{"compound": "Sr18Bi12Pd8Au5", "space_group": "C2/m", "method": "ML-r2SCAN+rVV10", "L* value": 71.6}